Estimated by a model fitted to DFT

Fm-3m Pt(110) on C2/m Ni3Sn4(100) by estimated r²SCAN+rVV10 -> work of separation 4.07 J/m²
I-42d CuBS2(110) on I41/amd ThCl4(101) by estimated r²SCAN+rVV10 -> work of separation 0.22 J/m²
LaH2(110) [Fm-3m]/TiSe(10-10) [P63/mmc] interface by estimated r²SCAN+rVV10 -> work of separation 0.99 J/m²
HoS(100) [Fm-3m]/Al(111) [Fm-3m] interface by estimated r²SCAN+rVV10 -> work of separation 1.23 J/m²
Im-3m Na(111) on P213 CoSi(111) by estimated r²SCAN+rVV10 -> work of separation 1.67 J/m²
Fe(100) [Im-3m]/Te2SO7(010) [Pmn21] interface by estimated r²SCAN+rVV10 (remark: this method failed a lab check: work of separation) -> work of separation 0.46 J/m²
V3Ge(100) [Pm-3n]/AuSn4(010) [Ccce] interface by estimated r²SCAN+rVV10 -> work of separation 2.35 J/m²
CuGaSe2(101) [I-42d]/FeSe2(101) [Pnnm] interface by estimated r²SCAN+rVV10 -> work of separation 0.46 J/m²
SrSi6N8(010) [Imm2]/RuAl2(001) [Fddd] interface by estimated r²SCAN+rVV10 -> work of separation 2.32 J/m²
FeAs2(010) [Pnnm]/Ag2SO4(001) [Fddd] interface by estimated r²SCAN+rVV10 -> work of separation 1.18 J/m²
LaNi2(110) [Fd-3m]/Y2O3(110) [Ia-3] interface by estimated r²SCAN+rVV10 (remark: this method failed a lab check: work of separation) -> work of separation 1.75 J/m²
FeNi(001) [P4/mmm]/B(01-12) [R-3m] interface by estimated r²SCAN+rVV10 (remark: this method failed a lab check: work of separation) -> work of separation 4.22 J/m²